All results below come from a machine-learned surrogate that estimates what the named method would give; none is a calculation or measurement. Some random noise has been added.

Surrogate HSE06 puts the capture energy (drop in energy on adding one neutral interstitial to the neutral cluster) for vanadium at an interstitial site held at a monovacancy with three S substituted in its first shell in Ge (Fd-3m) at 3.1 eV.
Estimated defect binding energy (pair and separate parts all uncharged, positive means bound) for Cu on the Ge sublattice immediately neighbouring one Sr atom in place of a host Ge atom in Ge (surrogate HSE06): 1.6 eV.
Note that the surrogate HSE06 binding energy (separated minus paired, all defects neutral) for the nearest-neighbour configuration of the Ni_i defect and Al at an interstitial site in germanium is 1.2 eV.
At the surrogate HSE06 level, the total vacancy-dopant binding energy for a monovacancy with three S and one Be substituted in its first shell in silicon (remark: all defects neutral) is 9.8 eV.
What does surrogate HSE06 give for the pair dissociation energy (energy needed to split the neutral pair into isolated neutral defects) of substitutional Pt on the Si site adjacent to Ag occupying one Ge site in SiGe? 0.5 eV.
With surrogate HSE06, the association energy (energy released on pairing, with all species neutral) for a complex of Na substituting for Ge and the Ni interstitial at nearest-neighbour separation in SiGe is 2.4 eV.
If surrogate HSE06 is used for silicon containing one Au atom in an interstitial position attached to the vacancy-dopant cluster S3V (remark: all defects neutral), the resulting stepwise interstitial binding energy is 3.0 eV.
Question: For an interstitial Nb atom attached to a dopant-vacancy complex of composition Sb3V in germanium (remark: all defects neutral), what is the interstitial trapping energy in surrogate HSE06? Answer: 1.59 eV.
The surrogate HSE06 result for the total binding energy of a vacancy decorated with three Se on adjacent substitutional sites in silicon (remark: all defects neutral) is about 7.99 eV.
This section concerns the BV complex in silicon with one Ni atom in an interstitial position attached, whose trap binding energy (last interstitial only, all species neutral, positive if trapped) in surrogate HSE06 is 3.4 eV.
For the binding energy (neutral pair relative to its separate neutral parts, positive if bound) for the Co interstitial and the Al-on-Ge substitution side by side in Ge, the surrogate HSE06 value is 1.2 eV.
We consider a substitutional Pd atom directly beside the Ta interstitial in germanium (remark: all defects neutral), for which the surrogate HSE06 defect-pair binding energy is 1.8 eV.
In the case of SiGe, ordered as zinc blende (the real alloy is random) with Cr occupying one Si site sitting right next to substitutional Mg on the Ge site, the pair stabilization energy (energy saved by combining two neutral defects into a neutral complex) from surrogate HSE06 is 1.09 eV.
When Ga substituting for Ge directly beside one Mg atom in place of a host Ge atom in SiGe, ordered as zinc blende (the real alloy is random) (remark: all defects neutral) is treated with surrogate HSE06, the defect-defect binding energy is 0.42 eV.
